Learned estimates of DFT results for known or invented materials (not simulated directly)

Q: What does an ML model of a dielectric-dependent hybrid + SOC give for the interface of K0.5Na0.5Ta0.25Nb0.75O3 with LaSc0.5Lu0.5O3, strained to SrSnO3 (001) (remark: this method failed a lab check)?
A: The electron barrier from the first layer into the second is 3.43 eV.

Q: What does an ML model of a dielectric-dependent hybrid + SOC give for the interface of Ca0.5Pb0.5HfO3 with YIn0.5Lu0.5O3, strained to Ba0.5Sr0.5ZrO3 (001) (remark: this method failed a lab check)?
A: The electron barrier from the first layer into the second is 0.45 eV.

Task: estimate the ML model of a dielectric-dependent hybrid + SOC result for β-Al0.25In0.25Ga1.5O3/β-AlGaO3 on β-Al0.75In0.25GaO3(010) (remark: this method failed a lab check).
Answer: electron barrier from the first layer into the second 1.10 eV

Task: estimate the ML model of a dielectric-dependent hybrid + SOC result for the interface of BiScO3 with SrSnO3, strained to Sr0.5Ca0.5TiO3 (001) (remark: this method failed a lab check).
Answer: electron barrier from the first layer into the second -0.42 eV

Q: What does an ML model of a dielectric-dependent hybrid + SOC give for the interface of PbZr0.25Sn0.75O3 with Sr0.5Pb0.5Hf0.5Ti0.5O3, strained to CaTi0.75Ge0.25O3 (001) (remark: this method failed a lab check)?
A: The electron barrier from the first layer into the second is 0.39 eV.

Q: What does an ML model of a dielectric-dependent hybrid + SOC give for the interface of KTaO3 with CaZrO3, strained to LaInO3 (001) (remark: this method failed a lab check)?
A: The electron barrier from the first layer into the second is 2.02 eV.

Task: estimate the ML model of a dielectric-dependent hybrid + SOC result for the interface of β-AlGaO3 with β-Al0.25In0.25Ga1.5O3, strained to β-Al0.25In0.25Ga1.5O3 (010) (remark: this method failed a lab check).
Answer: electron barrier from the first layer into the second -1.04 eV

Q: What does an ML model of a dielectric-dependent hybrid + SOC give for the interface of β-Al0.5In0.5GaO3 with β-(In0.125Ga0.875)2O3, strained to β-Ga2O3 (−201) (remark: this method failed a lab check)?
A: The electron barrier from the first layer into the second is -0.14 eV.

Task: estimate the ML model of a dielectric-dependent hybrid + SOC result for the interface of SrZr0.25Hf0.75O3 with KNbO3, strained to BaSn0.5Ge0.5O3 (001) (remark: this method failed a lab check).
Answer: electron barrier from the first layer into the second -2.85 eV

Q: What does an ML model of a dielectric-dependent hybrid + SOC give for SrSn0.25Ti0.75O3/Ba0.5Sr0.5TiO3 on SrTiO3(001) (remark: this method failed a lab check)?
A: The electron barrier from the first layer into the second is -0.16 eV.

Q: What does an ML model of a dielectric-dependent hybrid + SOC give for the interface of Ca0.5Pb0.5GeO3 with KNbO3, strained to SrTiO3 (001) (remark: this method failed a lab check)?
A: The electron barrier from the first layer into the second is 0.42 eV.

Q: What does an ML model of a dielectric-dependent hybrid + SOC give for the interface of β-AlGaO3 with β-(Al0.375Ga0.625)2O3, strained to β-Al0.5In0.25Ga1.25O3 (010) (remark: this method failed a lab check)?
A: The electron barrier from the first layer into the second is -0.31 eV.

Q: What does an ML model of a dielectric-dependent hybrid + SOC give for the interface of PbTiO3 with LaAl0.25Sc0.75O3, strained to PrScO3 (001) (remark: this method failed a lab check)?
A: The electron barrier from the first layer into the second is 2.84 eV.

Q: What does an ML model of a dielectric-dependent hybrid + SOC give for CaSn0.5Ge0.5O3/Ba0.5Pb0.5SnO3 on NaTa0.5Sb0.5O3(001) (remark: this method failed a lab check)?
A: The electron barrier from the first layer into the second is -0.83 eV.

Task: estimate the ML model of a dielectric-dependent hybrid + SOC result for the interface of NaTa0.75Sb0.25O3 with PbTiO3, strained to Ca0.5Pb0.5Sn0.5Ti0.5O3 (001) (remark: this method failed a lab check).
Answer: electron barrier from the first layer into the second -0.63 eV

Task: estimate the ML model of a dielectric-dependent hybrid + SOC result for the interface of Ba0.5Pb0.5HfO3 with BaZrO3, strained to PrScO3 (001) (remark: this method failed a lab check).
Answer: electron barrier from the first layer into the second 0.29 eV